Values estimated by a neural network for real and hypothetical materials (not simulated directly)

With ML-r²SCAN+rVV10 with HSE06 band edges, we obtain for Pm-3n V3Sb(100) on P63/mmc BN(0001) (remark: this method failed a lab check) a Schottky barrier to the conduction band of 2.03 eV. With ML-r²SCAN, we obtain for amorphous SiO2/HfO2 with a mixed-oxide dipole layer (75% P, 25% Ce) (remark: a learned potential made the glass; this method failed a lab check; the HfO2 is largely crystalline) a threshold-voltage change (ΔVTH) of -0.635 V. Calculations on the lanthanum manganese fluoride LaMnF6 (Cm) with ML-r²SCAN+U yield an effective mass of electrons of 8.3 mₑ. With ML-r²SCAN+rVV10 with HSE06 band edges, we obtain for the YF3(010) (β-YF3 type)–Sb(0001) interface a Schottky barrier to the conduction band of 3.97 eV.